compound & symmetry & system & theory & remark & result \\
\hline
SmAg5P2S8 & P-1 & - & ML-r2SCAN & - & average electron effective mass 0.6 m0 \\
Na(O2)4 & R-3m & - & ML-r2SCAN & - & predicted electronic band gap 0.0 eV \\
calcium oxide(021) surface & Cmmm & - & ML-r2SCAN & - & surface formation energy 0.9 J/m^2 \\
Ba16NpAl8Fe4Ag2Sn4 & C2/m & - & ML-r2SCAN & - & bare plasma frequency ω_pl 1.2 eV \\
potassium lutetium iridium oxide K2LuIrO6 & Fm-3m & neutral Ir vacancy, Ir-rich regime & ML-r2SCAN & - & defect formation enthalpy ΔH_f 7.1 eV \\
KRb13As2Rh3O18 & P-1 & - & ML-r2SCAN & - & average electron effective mass 22 m0 \\
rubidium sodium zinc oxide RbNaZn3O4 & Cm & (20-1) slab, from the bulk band edges & ML-r2SCAN & - & ionisation energy 3.9 eV \\
CsPbIO6 & P6_322 & - & ML-r2SCAN & without LO-TO splitting & top zone-centre optical mode 685 cm^-1 \\
SeTiO4 & P-1 & - & ML-r2SCAN+U+rVV10 & - & predicted electronic band gap 2.9 eV \\
Ti2V intermetallic & Fd-3m & (100) slab & ML-r2SCAN & - & energy of hydrogen adsorption with the regularized-restored SCAN (r²SCAN) functional -1.1 eV \\
Au (111) coating on LiGaO2 (010) & - & - & ML-r2SCAN+rVV10 with HSE06 band edges & - & n-type Schottky barrier 2.3 eV \\
melt-quenched amorphous SiAlYOxNy (Si:Al:Y = 52:36:12, O:N = 74:26) & - & - & ML-r2SCAN & a learned potential made the glass & formation energy per atom -2.5 eV per atom \\
Ga2O2NCl5(010) surface & P-1 & from the bulk band edges & ML-HSE06 & - & ionisation energy 8.6 eV \\
calcium titanium phosphate & P3 & neutral P vacancy, P-rich regime & ML-r2SCAN & - & defect formation enthalpy ΔH_f 12.0 eV \\
NaAlP2S6 & P2_1 & - & ML-r2SCAN+rVV10 & without LO-TO splitting & top zone-centre optical mode 628 cm^-1 \\
Y dissolved in Ta at 900 K & - & - & ML-r2SCAN & - & grain boundary segregation free energy -0.9 eV \\
lithium americium arsenide Li3AmAs2 & P-3m1 & (10-11) slab & ML-r2SCAN & - & WF 3.2 eV \\
InB3Au4Se4 & Cc & - & ML-r2SCAN & - & average electron effective mass 0.4 m0 \\
cubic NaI (100) grown on tetragonal XeF2 (101) & - & - & ML-r2SCAN+rVV10 with HSE06 band edges & - & VBM of the film relative to the substrate 2.3 eV \\
orthorhombic K2SO4 (010)/tetragonal ZnP2 (001) interface & - & - & ML-r2SCAN+rVV10 & this method failed a lab check & work of interfacial separation 0.5 J/m^2 \\
Cs2K4Sr3Pb3Cl18 & Fm-3m & - & ML-r2SCAN+rVV10 & - & formation energy -2.2 eV per atom \\
largely disordered BeW electrode on a-Al2O3 & - & - & ML-r2SCAN & a learned potential made the glass; this method failed a lab check & effective metal work function 4.1 eV \\
KAg3ScTa3O12 & P2_1/m & - & ML-PBEsol & - & compression modulus 185 GPa \\
amorphous Y0.9Si0.1O1.55 on GaN & - & - & ML-r2SCAN with hybrid band edges & a learned potential made the glass; this method failed a lab check & conduction band offset (barrier for electrons) 1.7 eV \\
copper zinc manganese sulfide Cu2ZnMnS4 & I-42m & - & ML-r2SCAN+rVV10 & - & predicted electronic band gap 0.0 eV \\
MnCaSc2 intermetallic & P4_2/mnm & (100) slab & ML-r2SCAN & - & WF 2.9 eV \\
Y4Ga2PdRu7 & Fm-3m & (110) surface & ML-r2SCAN & - & WF 3.6 eV \\
lanthanum cobalt silicide La5CoSi2 & Pbam & - & ML-HSE06 & - & predicted electronic band gap 0.0 eV \\
amorphous Si83Co11Zr6 oxynitride with 22% N & - & - & ML-r2SCAN+rVV10 & a learned potential made the glass & E 99 GPa \\
Sr4LiEu2ZnSn & Cmc2_1 & - & ML-r2SCAN+rVV10 & - & compression modulus 20 GPa \\
C27H33Y3O5 & P-1 & - & ML-r2SCAN+rVV10 & - & average electron effective mass 9 m0 \\
Cr3Sn3B2WF29 & R3m & - & ML-r2SCAN+U+rVV10 & - & effective mass of a hole (m*_h) 23 m0 \\